Calculated results with some random noise added

[approximate r2SCAN] gallium nitride (GaN), Pd_i migration, charge state +2, unpaired electrons: 2 (remark: If the spin changes on the way, to 0 unpaired electrons, the barrier in r2SCAN could be as low as 0.41 eV; If the spin changes on the way, to 0 unpaired electrons, the barrier in HSE06 could be as low as 0.44 eV): migration barrier (within the (0 0 1) plane) = 0.2 eV